| Compound | Theory | Remark | Predicted gap with tail states [eV] |
|---|---|---|---|
| non-crystalline Ta-Si-La-O-N (cation ratio Ta:Si:La = 44:36:20, N/(N+O) = 0.39) | ML-DFT-HSE06 | a learned potential made the glass | 3.53 |